Estimates, from a fitted model

# ML-estimated transverse speed of sound [km/s]; ML-estimated modulus of compression [GPa]; ML-estimated formation enthalpy [eV/atom]; ML-estimated thermal conductivity λ [W m⁻¹ K⁻¹]
V3PtC2 is 3.70 260 -0.55 17.8
O$_{0.98}$S$_{0.02}$ is 1.62 6.0 0.09 2.07
Y$_{1.6}$Gd$_{0.4}$O$_2$Se is 3.05 110 -3.51 4.70
Mn$_2$(CoSi)$_3$ (P$\bar{1}$, no. 2) is 3.85 180 -0.42 6.5
SrCuNiP$_2$ is 3.21 80 -0.74 21.4
Ti$_{0.96}$Mg$_{0.04}$ is 3.16 100 -0.01 16.6
Mg$_2$Ge$_{0.474}$Si$_{0.316}$Sn$_{0.2}$Sb$_{0.01}$ is 3.84 52 -0.31 2.93
Ag$_2$Se$_{0.88}$S$_{0.12}$ is 1.19 63 -0.12 0.252